Surrogate-model predictions

estimated r2SCAN+rVV10 run on Fd-3m Bi2Ir2O7(110) on F-43m NiMnSb(110) finished: work of separation = 2.92 J/m²
estimated r2SCAN+rVV10 run on film of ScAl3(111) (Pm-3m) on CaCd2As2(0001) (P-3m1) (remark: this method failed a lab check: work of separation) finished: work of separation = 1.13 J/m²
estimated r2SCAN+rVV10 run on P63mc CdSe(10-10) on Pnma AlO2H(100) finished: work of separation = 0.32 J/m²
estimated r2SCAN+rVV10 run on film of Pd3Te2(010) (Cmcm) on CaGa2As2(10-14) (R-3m) (remark: this method failed a lab check: work of separation) finished: work of separation = 1.26 J/m²
estimated r2SCAN+rVV10 run on film of LaRu2(111) (Fd-3m) on GaN(111)A (F-43m) (remark: this method failed a lab check: work of separation) finished: work of separation = 3.24 J/m²
estimated r2SCAN+rVV10 run on film of W(110) (Im-3m) on Mo3Te4(10-11) (R-3) finished: work of separation = 2.13 J/m²
estimated r2SCAN+rVV10 run on film of PtSn2(110) (Fm-3m) on V(110) (Im-3m) finished: work of separation = 3.1 J/m²
estimated r2SCAN+rVV10 run on Pnnm Pd2B(110) on Aem2 Ta3S2(010) finished: work of separation = 0.93 J/m²
estimated r2SCAN+rVV10 run on film of Mo3Si(110) (Pm-3n) on Co2MnGe(110) (Fm-3m) finished: work of separation = 4.73 J/m²
estimated r2SCAN+rVV10 run on film of Co(0001) (P6_3/mmc) on WB2(0001) (P6_3/mmc) finished: work of separation = 5.36 J/m²
estimated r2SCAN+rVV10 run on Pm-3m Pd3Sn(111) on Im-3m Cr(100) finished: work of separation = 3.12 J/m²
estimated r2SCAN+rVV10 run on film of Si2N2O(110) (Cmc2_1) on AlN(0001)A (P6_3mc) finished: work of separation = 2.47 J/m²
estimated r2SCAN+rVV10 run on film of Yb3Si5(10-11) (P-62m) on TaNi2(001) (I4/mmm) finished: work of separation = 3.29 J/m²
estimated r2SCAN+rVV10 run on film of Mo2B(001) (I4/mcm) on W(100) (Pm-3n) finished: work of separation = 6.37 J/m²
estimated r2SCAN+rVV10 run on film of HfH2(101) (I4/mmm) on Pt(100) (Fm-3m) finished: work of separation = 4.87 J/m²
estimated r2SCAN+rVV10 run on film of TiN(100) (Fm-3m) on SrTl(110) (Pm-3m) finished: work of separation = 1.05 J/m²